These calculated values have been blurred a little, so none is exact

monoclinic hafnium oxide, Si replacing Hf next to W replacing Hf; approximate DFT-HSE06; E(+1/0) - E_VBM: 3.97 eV